{"compound": "PaLaSr2O6(11-3) surface", "space_group": "P2_1/c", "system": "from the bulk band edges", "method": "ML-DFT-r2SCAN", "ionization energy [eV]": 5.37}
{"compound": "ordered As2Te0.5Se2.5(110) surface", "space_group": "Cm", "system": "from the bulk band edges", "method": "ML-DFT-HSE06", "ionization energy [eV]": 5.33}
{"compound": "La6TcO12", "space_group": "R-3", "system": "(10-11) surface, from the bulk band edges", "method": "ML-DFT-r2SCAN", "ionization energy [eV]": 4.38}
{"compound": "Bi7TiY14Cs11O46(110) surface", "space_group": "P-1", "system": "from the bulk band edges", "method": "ML-DFT-r2SCAN", "ionization energy [eV]": 4.64}
{"compound": "Al2BaSr2Si3O12(111) surface", "space_group": "P1", "system": "from the bulk band edges", "method": "ML-DFT-HSE06", "ionization energy [eV]": 6.96}
{"compound": "ZnO2(110) surface", "space_group": "C2/c", "system": "from the bulk band edges", "method": "ML-DFT-r2SCAN", "ionization energy [eV]": 5.98}
{"compound": "V4PbBa3O14(100) surface", "space_group": "P-1", "system": "from the bulk band edges", "method": "ML-r2SCAN+U", "ionization energy [eV]": 6.40}
{"compound": "Cs3PO4(101) surface", "space_group": "P1", "system": "from the bulk band edges", "method": "ML-DFT-HSE06", "ionization energy [eV]": 4.39}
{"compound": "Zn3TeS2(010) surface", "space_group": "Fdd2", "system": "from the bulk band edges", "method": "ML-DFT-HSE06", "ionization energy [eV]": 6.13}
{"compound": "W15O42(PO4)2", "space_group": "R-3", "system": "(10-14) surface, from the bulk band edges", "method": "ML-DFT-r2SCAN", "ionization energy [eV]": 8.83}
{"compound": "FeRa2SbS5(101) surface", "space_group": "Pnma", "system": "from the bulk band edges", "method": "ML-r2SCAN+rVV10", "ionization energy [eV]": 4.76}
{"compound": "Np2LaK3Te6(101) surface", "space_group": "C2/m", "system": "from the bulk band edges", "method": "ML-DFT-HSE06", "ionization energy [eV]": 4.43}